Surrogate-model predictions for known or invented materials (not first-principles results):

CaLaO(BO3) [Pnma], Ca migration by the vacancy mechanism, charge: 2, path: the easiest by ML-HSE06 on a learned potential's paths → migration energy ΔE_m 1.4 eV